Output of a DFT surrogate.

When the (241̄) facet of La₂InN₃ [C2/c] is calculated with ML-r2SCAN meta-GGA, the surface energy σ is 0.98 J/m2.

When the (10-11) surface of Li6Rh5As [P-62m] is calculated with ML-r2SCAN meta-GGA, the surface energy σ is 1.25 J/m2.

We ran ML-r2SCAN+rVV10 on the (11-20) surface of Ca5Ga3 [P63/mcm] and found that its surface energy σ is 0.74 J/m2.

We ran ML-r2SCAN+rVV10 on the (010) facet of SrBi₂O₄ [Pbam] and found that its surface energy σ is 0.40 J/m2.

When the (101̄2) facet of Ag₂ZrO₃ [P6₃/mmc] is calculated with ML-r2SCAN meta-GGA, the surface energy σ is 0.81 J/m2.

When the (20-1) surface of Be2PdBr4Cl2 [C2/m] is calculated with ML-r2SCAN meta-GGA, the surface energy σ is 0.03 J/m2.

When the (100) surface of V6HfLi [I4/mmm] is calculated with ML-r2SCAN meta-GGA, the surface energy σ is 1.98 J/m2.

We ran ML-r2SCAN meta-GGA on the (130) facet of LiPrZnSe₃ [Cmcm] and found that its surface energy σ is 0.38 J/m2.

We ran ML-r2SCAN meta-GGA on the (011̄2) facet of Ca₂Hf₂OK₃ [R3̄m] and found that its surface energy σ is 0.26 J/m2.

When the (111) facet of Ag₂HfSn [Fm3̄m] is calculated with ML-r2SCAN meta-GGA, the surface energy σ is 0.75 J/m2.

When the (201) surface of Sc2Be2Sn [P4/mbm] is calculated with ML-r2SCAN meta-GGA, the surface energy σ is 1.46 J/m2.

When the (001) facet of VNi₉In₂ [P4/mmm] is calculated with ML-r2SCAN meta-GGA, the surface energy σ is 1.77 J/m2.

When the (0001) facet of Sr₃Ga₂O₆ [R3̄] is calculated with ML-r2SCAN meta-GGA, the surface energy σ is 0.90 J/m2.

When the (112) surface of Mn3Pd8Ru9 [I-4m2] is calculated with ML-r2SCAN meta-GGA, the surface energy σ is 2.10 J/m2.

We ran ML-r2SCAN meta-GGA on the (211) surface of PtAg7 [Fm-3m] and found that its surface energy σ is 1.19 J/m2.

When the (101) facet of Sr₂Pd₄CuSb₃ [P4̄m2] is calculated with ML-r2SCAN meta-GGA, the surface energy σ is 0.83 J/m2.